Machine-learning estimates, not calculations

Nb3Se4(10-10) (P63/m) on top of Zr5Al3C(10-10) (P63/mcm) by ML-predicted r2SCAN+rVV10 => work of separation 1.65 J/m²
P63/mmc Mg(0001) on I4/mmm La2BiO2(103) by ML-predicted r2SCAN+rVV10 => work of separation 0.94 J/m²
Au(110) (Fm-3m) on top of CaMg2N2(10-11) (P-3m1) by ML-predicted r2SCAN+rVV10 (remark: this method failed a lab check: work of separation) => work of separation 1.47 J/m²
I4/mmm Gd2BiO2(101) on F-43m ZnSe(110) by ML-predicted r2SCAN+rVV10 (remark: this method failed a lab check: work of separation) => work of separation 0.61 J/m²
Cmce Ga(111) on P63/mmc Zr(10-10) by ML-predicted r2SCAN+rVV10 => work of separation 3.26 J/m²
Pm-3m BaSnO3(110) on Pnma GdScO3(001) by ML-predicted r2SCAN+rVV10 => work of separation 3.26 J/m²
R-3m Bi2Te3(0001) on R-3m RbHoO2(10-14) by ML-predicted r2SCAN+rVV10 => work of separation 0.36 J/m²
NaInSe2(10-14) (R-3m) on top of BaZrN2(001) (P4/nmm) by ML-predicted r2SCAN+rVV10 => work of separation 0.8 J/m²
HfB2(0001) (P6/mmm) on top of TmOI(001) (P4/nmm) by ML-predicted r2SCAN+rVV10 (remark: this method failed a lab check: work of separation) => work of separation 1.08 J/m²
LaSb(100) (Fm-3m) on top of PtO2(010) (Pnnm) by ML-predicted r2SCAN+rVV10 (remark: this method failed a lab check: work of separation) => work of separation 3.78 J/m²
P63/mmc Nb2AlC(10-10) on I4/mmm MoSi2(001) by ML-predicted r2SCAN+rVV10 => work of separation 2.4 J/m²
Zr(10-10) (P63/mmc) on top of TiIr3(100) (Pm-3m) by ML-predicted r2SCAN+rVV10 => work of separation 5.95 J/m²
Sm2O2Te(103) (I4/mmm) on top of RbNdO2(10-14) (R-3m) by ML-predicted r2SCAN+rVV10 => work of separation 0.84 J/m²
ScAl3(111) (Pm-3m) on top of TaGe2(0001) (P6222) by ML-predicted r2SCAN+rVV10 => work of separation 2.97 J/m²
P63/mmc Hf(10-10) on Pnma SrCaGe(001) by ML-predicted r2SCAN+rVV10 (remark: this method failed a lab check: work of separation) => work of separation 1.69 J/m²
Fd-3m LaPt2(111) on P4/mmm CuAu(101) by ML-predicted r2SCAN+rVV10 => work of separation 2.67 J/m²